Crystal & Space group & Functional & Estimated E_g [eV] \\
\hline
AgZn₂Tl₂Na₂F₁₃ & Cc, #9 & ML-HSE06 & 2.13 \\